# Output of a DFT surrogate (not simulated directly)

[ML-r²SCAN] VRe2B6 in R-3m, No. 166: E = 593 GPa
[ML-r²SCAN with spin–orbit coupling] KClO3 in R3c: valence-band spin-splitting coefficient α = 0.0695 eV Å
[ML-r²SCAN+rVV10] amorphous As25Nb36Se39 (remark: a learned potential made the glass): average coordination number = 5.6
[ML-HSE06] NiMo2O7 (100) surface in Pa-3, No. 205, from the bulk band edges: CBM depth below vacuum = 5.15 eV
[ML-r²SCAN+rVV10] Y15Sb12As2P in I4/m, No. 87: λ_dip (reflectance) = 524 nm
[ML-r²SCAN] U2In3Cu2Sn2Ir2 in I4122, No. 98: minimum unscreened plasma energy over polarizations = 1.75 eV
[ML-r²SCAN+rVV10] Pt(111)/MnP-structured IrSi(011) stack (remark: this method failed a lab check): adhesion work (no more than twice the surface energy of the metal) = 3.84 J/m^2
[ML-r²SCAN+rVV10 shifted to the HSE06 gap] Cu2TeO2S in Cc: index of refraction n for 589 nm light = 3.08
[ML-r²SCAN] TaWZn4 in F-43m, neutral Zn vacancy, Zn-rich: ΔM_tot = -0.01 Bohr magnetons
[ML-r²SCAN] Y2Ru2Al3Si5 in Cmc21, No. 36: minimum reflectance of the dip = 47.9 %
[ML-r²SCAN+rVV10] NaBi3 in Cmmm, No. 65: Im ε_inter at ħω = 1 eV = 43.4
[ML-r²SCAN+rVV10 and r²SCAN] BaMg2CdTe4 in Pm, No. 6: average LO phonon energy = 18.4 meV